In3Ir3PdRh3 (P-3m1); ML-DFT-r2SCAN; lowest plasmon energy 17 eV
YPt₂B (P6₂22, #180); ML-DFT-r2SCAN; lowest plasmon energy 14 eV
Ti5Sb (C2/m); ML-DFT-r2SCAN; lowest plasmon energy 18 eV
As2AuS4 (Pbam); ML-DFT-r2SCAN; lowest plasmon energy 15 eV
MgAg₂In₂ (P4/mbm, #127); ML-DFT-r2SCAN; lowest plasmon energy 10 eV
Mo₂CoSi (I4/mmm, #139); ML-DFT-r2SCAN; lowest plasmon energy 22 eV
Ti₃Zn₃CuNiAg₄ (P4/mmm, #123); ML-DFT-r2SCAN; lowest plasmon energy 12 eV
ordered Zr₀.₈Ti₀.₂Ru (P4₂/mnm, #136); ML-DFT-r2SCAN; lowest plasmon energy 12 eV
NiHfZn₄Al₂ (P6̄m2, #187); ML-DFT-r2SCAN; lowest plasmon energy 15 eV
Yb₅Ge₃C (P6₃/mcm, #193); ML-DFT-r2SCAN; lowest plasmon energy 15 eV
CaLaPdPt (F-43m); ML-DFT-r2SCAN; lowest plasmon energy 11 eV
Ca₃Ag₉Ga₂ (Immm, #71); ML-DFT-r2SCAN; lowest plasmon energy 9 eV
Co₂SnSb (P6̄m2, #187); ML-DFT-r2SCAN; lowest plasmon energy 17 eV
HfAuMn₂ (P4/mmm, #123); ML-DFT-r2SCAN; lowest plasmon energy 14 eV
Co₂Ni₅Si (P4/mmm, #123); ML-DFT-r2SCAN; lowest plasmon energy 17 eV
La2RhGe3 (Fmmm); ML-DFT-r2SCAN; lowest plasmon energy 14 eV